Compound	Symmetry	Functional	Static ε_r
Sc2In3Mo5O15	P-4m2	ML-r2SCAN	14.8
CdNaSbS3	C2/c	ML-r2SCAN	14.4
GeV2O5	C2/c	ML-r2SCAN	15.2
GeGaO3	R-3	ML-HSE06	10.4
MnK2Se2	Ibam	ML-r2SCAN+rVV10 and HSE06	6.8
Nd2O6S	C2/c	ML-HSE06	13.0
BaYSrFeO5	P4mm	ML-PBEsol+U	25.4
tristrontium aluminate (Sr3Al2O6)	R3	ML-PBE0	11.4
GaCoSbS2O4	Cc	ML-r2SCAN+rVV10 and PBEsol+U	10.9
lithium aluminum selenide (LiAlSe2)	R-3m	ML-r2SCAN	19.0
SnTe2	I-42d	ML-r2SCAN and r2SCAN+rVV10	14.1
In8Al4SbAs11	Pm	ML-r2SCAN and r2SCAN+rVV10	13.1